Surrogate-model predictions

{"compound": "α-CaF2", "system": "substitutional Zn on the Ca sublattice beside substitutional Ga on the Ca sublattice", "method": "ML-estimated HSE06", "remark": "shallow levels aren't counted", "thermodynamic charge transition level (+3/+2) from the valence band [eV]": 0.2}
{"compound": "β-Si3N4", "space_group": "P63/m", "system": "N vacancy beside Hf in place of one Si atom", "method": "surrogate HSE06", "remark": "shallow levels aren't counted", "transition level above valence band (0/-1) [eV]": 2.75}
{"compound": "zinc-blende GaP", "space_group": "F-43m", "system": "Zr_Ga substitutional defect immediately neighbouring a vacancy left by a missing Ga atom", "method": "estimated HSE06", "remark": "shallow levels aren't counted", "transition level for +1/0 relative to the VBM [eV]": 0.12}
{"compound": "4H-SiC", "space_group": "P63mc", "system": "Mn_C substitution paired with an extra, interstitial Fe atom", "method": "ML-HSE06", "remark": "shallow levels aren't counted", "(+1/0) level measured from the valence band maximum [eV]": 1.89}
{"compound": "wurtzite GaN", "system": "Zr on the Ga sublattice adjacent to an extra C atom between lattice sites", "method": "surrogate HSE06", "remark": "shallow levels aren't counted", "ε(+3/+2) − E_V [eV]": 0.56}
{"compound": "zinc-blende GaAs", "space_group": "F-43m", "system": "In substituting for Ga immediately neighbouring the As-on-Ga substitution", "method": "ML-predicted HSE06", "remark": "shallow levels aren't counted", "energy of the +1/0 transition above the valence band top [eV]": 0.81}
{"compound": "bixbyite Y2O3", "system": "substitutional Ti on the Y sublattice next to a vacancy on the Y site", "method": "surrogate HSE06", "remark": "shallow levels aren't counted", "transition level above valence band (-2/-3) [eV]": 4.61}
{"compound": "wurtzite BeO", "space_group": "P63mc", "system": "Si on Be's site next to a vacancy of Be", "method": "surrogate HSE06", "remark": "shallow levels aren't counted", "-2/-4 charge-state transition energy above the VBM [eV]": 9.25}
{"compound": "α-Al2O3", "system": "strontium substituting for aluminum beside boron on the aluminum site", "method": "ML-estimated HSE06", "remark": "shallow levels aren't counted", "energy of the +1/0 transition above the valence band top [eV]": 0.95}
{"compound": "rutile GeO2", "system": "substitutional Ca on the Ge site next to an extra Li atom between lattice sites", "method": "ML-predicted HSE06", "remark": "shallow levels aren't counted", "transition level above valence band (+1/0) [eV]": 0.67}
{"compound": "h-BN", "system": "B_N-Sc_B complex", "method": "estimated HSE06", "remark": "shallow levels aren't counted", "ε(+3/+2) − E_V [eV]": 0.34}
{"compound": "HfZrO4", "space_group": "Pc", "system": "La on Zr's site next to a vacancy of Zr, an ordered alloy", "method": "estimated HSE06", "remark": "shallow levels aren't counted", "ε(-1/-2) above the valence band maximum [eV]": 1.84}
{"compound": "monoclinic HfO2", "system": "pair made of interstitial Cu and interstitial vanadium", "method": "surrogate HSE06", "remark": "shallow levels aren't counted", "(5+/4+) defect level above the top of the valence band [eV]": 1.6}
{"compound": "InGaZnO4", "space_group": "P2/m", "system": "Re on Ga's site next to Si on Zn's site, an ordered alloy", "method": "surrogate HSE06", "remark": "shallow levels aren't counted", "thermodynamic charge transition level (+5/+4) from the valence band [eV]": 1.33}
{"compound": "tungstenite (WS2)", "space_group": "P63/mmc", "system": "complex of La replacing a W atom and substitutional P on the S sublattice", "method": "ML-HSE06", "remark": "shallow levels aren't counted", "ε(+1/0) above the valence band maximum [eV]": 0.02}
{"compound": "MgO", "space_group": "Fm-3m", "system": "Zr_Mg substitutional defect adjacent to F occupying one O site", "method": "surrogate HSE06", "remark": "shallow levels aren't counted", "thermodynamic +3/+2 level above the valence band [eV]": 4.09}
{"compound": "monoclinic ZrO2", "space_group": "P21/c", "system": "C at an O site beside B replacing a Zr atom", "method": "estimated HSE06", "remark": "shallow levels aren't counted", "E(+3/+1) − E_VBM [eV]": 3.18}
{"compound": "β-Ga2O3", "system": "Ag at a site normally held by Ga next to an extra Na atom between lattice sites", "method": "estimated HSE06", "remark": "shallow levels aren't counted", "transition level above valence band (+2/+1) [eV]": 0.3}
{"compound": "bixbyite In2O3", "space_group": "Ia-3", "system": "1NN complex of the Mg_In substitutional defect with one Be atom in place of a host In atom", "method": "surrogate HSE06", "remark": "shallow levels aren't counted", "ε(+1/0) above the valence band maximum [eV]": 0.84}
{"compound": "diamond cubic Si", "space_group": "Fd-3m", "system": "In on Si's site next to Pd on Si's site", "method": "surrogate HSE06", "remark": "shallow levels aren't counted", "(+1/0) level measured from the valence band maximum [eV]": 0.45}
{"compound": "CuAu-type InGaAs2", "system": "single In vacancy next to Li substituting for Ga, an ordered alloy", "method": "ML-HSE06", "remark": "shallow levels aren't counted", "ε(-1/-2) referenced to the valence band edge [eV]": 0.49}
{"compound": "wurtzite AlN", "system": "Ge_Al-C_i pair", "method": "surrogate HSE06", "remark": "shallow levels aren't counted", "position of the -1/-3 level above the VBM [eV]": 5.33}
{"compound": "hexagonal La2O3", "system": "substitutional Ga on the La site in the first coordination shell of the Al_La substitutional defect", "method": "ML-estimated HSE06", "remark": "shallow levels aren't counted", "transition level above valence band (0/-2) [eV]": 4.35}
{"compound": "quartz (SiO2)", "space_group": "P3221", "system": "Ag-on-Si substitution in the first coordination shell of the Ag_Si substitutional defect", "method": "ML-HSE06", "remark": "shallow levels aren't counted", "0/-1 level relative to the VBM [eV]": 1.74}
{"compound": "hafnon (HfSiO4)", "system": "nearest-neighbor pair of a Be_i interstitial and a selenium atom occupying an oxygen site", "method": "surrogate HSE06", "remark": "shallow levels aren't counted", "ε(-2/-3) above the valence band maximum [eV]": 7.16}
{"compound": "wurtzite ZnO", "space_group": "P63mc", "system": "Hf on Zn's site next to interstitial Cu", "method": "ML-estimated HSE06", "remark": "shallow levels aren't counted", "ε(+3/+1) above the valence band maximum [eV]": 2.32}
{"compound": "zinc-blende SiGe", "space_group": "F-43m", "system": "B_Ge-C_i complex, an ordered alloy", "method": "ML-estimated HSE06", "remark": "shallow levels aren't counted", "ε(0/-1) − E_V [eV]": 0.64}
{"compound": "C", "space_group": "Fd-3m", "system": "Se on C's site next to Sn on C's site", "method": "ML-predicted HSE06", "remark": "shallow levels aren't counted", "0/-1 level relative to the VBM [eV]": 5.27}
{"compound": "Si2N2O", "space_group": "Cmc21", "system": "B_Si substitution paired with a Be atom occupying a Si site", "method": "estimated HSE06", "remark": "shallow levels aren't counted", "thermodynamic charge transition level (-2/-3) from the valence band [eV]": 3.2}